Estimated by a model fitted to DFT

Within ML-predicted HSE06, a complex of sulfur at an oxygen site and an extra, interstitial silicon atom in α-quartz SiO2 is found to have a complex binding energy, S_O(0) + Si_i(0) → S_O–Si_i(0) of 0.82 eV.
A single Nb atom replacing Mo paired with a single Ti atom replacing Mo at nearest-neighbour distance in molybdenite (MoS2) in P63/mmc was studied in estimated HSE06, where its association energy for Nb_Mo(-1) + Ti_Mo(-1) → Nb_Mo–Ti_Mo(-2) equals -0.49 eV.